Estimates, from a fitted model

For each compound: ML-estimated band gap E_g [electron volts]; ML-estimated formation enthalpy [eV/atom]
SmZn3P2.97Sb0.03: 0.57 -0.74
AgYbTe2: 0.87 -1.0
TbCd3P3: 1.00 -0.61
La3CuSnSe7: 1.76 -1.6
KRh2Br7: 1.47 -0.8
SnTe0.94S0.06: 0.25 -0.31
Ce2I0.75Br2.25N: 2.81 -2.2
K2P4O11 (C2/m): 7.57 -2.5
HfZr2.8Si0.2O8: 5.36 -3.8
Li2PdWO6 (R3): 2.06 -1.8
Ba2As1.12Bi0.88Se5: 1.23 -1.2
LaH2BrO5: 5.07 -1.4
CeP1.84Te0.16N2O8: 3.17 -2.1
Eu0.92Sr0.08Cd2P2: 1.25 -0.76
W0.7Mo0.3Se2: 1.59 -0.68
Na2ZnSnS4: 2.59 -1.0